Estimates for ideal, clean interfaces

kesterite Cu2ZnGeTe4 (001) with a tetragonal BaNb4O6 (001) overlayer
functional: surrogate r2SCAN+rVV10
remark: this method failed a lab check: work of separation
work per unit area to separate the interface into two free surfaces: 1.29 J/m^2

L12 VRh3 (100) with a hexagonal MnAs (10-10) overlayer
functional: surrogate r2SCAN+rVV10
work per unit area to separate the interface into two free surfaces: 3.31 J/m^2

Fe (110) on top of Ti-terminated 211 MAX-type Ti2SnC (0001)
functional: surrogate r2SCAN+rVV10
remark: this method has passed no lab check, and failed one on pairs that react
reversible work per unit area to separate the interface into two free surfaces: 4.64 J/m^2

cubic Ar (110) with a fcc Au (111) overlayer
functional: surrogate r2SCAN+rVV10
remark: this method failed a lab check: work of separation
work per unit area to separate the interface into two free surfaces: 0.23 J/m^2

hexagonal BN (0001) with a cubic Ca (111) overlayer
functional: surrogate r2SCAN+rVV10
remark: this method failed a lab check: work of separation
work per unit area to separate the interface into two free surfaces: 0.22 J/m^2

Pnma HfSi(001) on P42/mnm GeO2(100)
functional: surrogate r2SCAN+rVV10
remark: this method failed a lab check: work of separation
work per unit area to separate the interface into two free surfaces: 1.5 J/m^2

cubic CsPbF3 (100) with an orthorhombic ZrSi (010) overlayer
functional: surrogate r2SCAN+rVV10
remark: this method failed a lab check: work of separation
work per unit area to separate the interface into two free surfaces: 0.71 J/m^2

orthorhombic Bi2O2S (021) with a trigonal HfTe2 (0001) overlayer
functional: surrogate r2SCAN+rVV10
remark: this method failed a lab check: work of separation
work per unit area to separate the interface into two free surfaces: 0.31 J/m^2

hexagonal LaSeF (10-10) with a tetragonal MgSiAs2 (101) overlayer
functional: surrogate r2SCAN+rVV10
work per unit area to separate the interface into two free surfaces: 0.67 J/m^2

cubic TaIr3 (111) with a tetragonal TiH2 (101) overlayer
functional: surrogate r2SCAN+rVV10
work per unit area to separate the interface into two free surfaces: 3.68 J/m^2

tetragonal Cr5B3 (001) with an orthorhombic Cu3Ge (001) overlayer
functional: surrogate r2SCAN+rVV10
work per unit area to separate the interface into two free surfaces: 4.15 J/m^2

I-4 ZnIn2Te4(100) on Fm-3m MgSe(100)
functional: surrogate r2SCAN+rVV10
work per unit area to separate the interface into two free surfaces: 0.18 J/m^2

trigonal Ta2C (0001) with a C15 ZrW2 (110) overlayer
functional: surrogate r2SCAN+rVV10
work per unit area to separate the interface into two free surfaces: 4.95 J/m^2

P63/mmc Ta2AlC(0001) on P6/mmm ZrB2(10-11)
functional: surrogate r2SCAN+rVV10
work per unit area to separate the interface into two free surfaces: 4.61 J/m^2

CsCl-type PrHg (110) with a tetragonal Nb5Te4 (110) overlayer
functional: surrogate r2SCAN+rVV10
work per unit area to separate the interface into two free surfaces: 1.14 J/m^2

cubic SrS (100) with a cubic SiGe (110) overlayer
functional: surrogate r2SCAN+rVV10
work per unit area to separate the interface into two free surfaces: 0.5 J/m^2